ML estimates for real and hypothetical materials (not simulated directly).

ML-r2SCAN+rVV10 shifted to the HSE06 gap run on Na6ZnBr6Cl2 (Fm-3m) finished: estimated onset energy in excess of the band gap E_g = 0.20 eV
ML-r2SCAN shifted to the HSE06 gap run on Sr(NH2)2 (I41/amd) finished: estimated onset energy in excess of the band gap E_g = 0.14 eV
ML-r2SCAN+rVV10 shifted to the HSE06 gap run on CeLiCsCl6 (Pnma) finished: estimated onset energy in excess of the band gap E_g = 0.10 eV
ML-r2SCAN+rVV10 shifted to the HSE06 gap run on Pb3TiPuCsCl14 (P2) finished: estimated onset energy in excess of the band gap E_g = 0.68 eV
ML-r2SCAN+rVV10 shifted to the HSE06 gap run on BiCsTe2 (R-3m) finished: estimated onset energy in excess of the band gap E_g = 0.41 eV
ML-r2SCAN+U shifted to the HSE06 gap run on MnCoGd2O6 (P21/c) finished: estimated onset energy in excess of the band gap E_g = 0.38 eV
ML-r2SCAN+rVV10 shifted to the HSE06 gap run on FeSeO3Cl (P21/m) finished: estimated onset energy in excess of the band gap E_g = 0.05 eV
ML-r2SCAN shifted to the HSE06 gap run on Al2ScLi3C3 (Imm2) finished: estimated onset energy in excess of the band gap E_g = 0.76 eV
ML-r2SCAN shifted to the HSE06 gap run on BiSc3B4O12 (R32) finished: estimated onset energy in excess of the band gap E_g = 0.15 eV
ML-r2SCAN shifted to the HSE06 gap run on gadolinium cuprate (Gd2CuO4) (Cmce) finished: estimated onset energy in excess of the band gap E_g = 0.43 eV
ML-r2SCAN shifted to the HSE06 gap run on Nb4MgCuO12 (C2/c) finished: estimated onset energy in excess of the band gap E_g = 0.19 eV
ML-r2SCAN+rVV10 shifted to the HSE06 gap run on YSb2AsSe7 (Imm2) finished: estimated onset energy in excess of the band gap E_g = 0.22 eV
ML-r2SCAN+rVV10 shifted to the HSE06 gap run on TcLi6ICl9 (Cc) finished: estimated onset energy in excess of the band gap E_g = 0.11 eV
ML-r2SCAN shifted to the HSE06 gap run on CaK3HAs2O8 (C2/m) finished: estimated onset energy in excess of the band gap E_g = 0.66 eV
ML-r2SCAN shifted to the HSE06 gap run on ScAgCaS3 (P21/m) finished: estimated onset energy in excess of the band gap E_g = 0.76 eV
ML-r2SCAN shifted to the HSE06 gap run on LiGdH2O (Pnma) finished: estimated onset energy in excess of the band gap E_g = 0.45 eV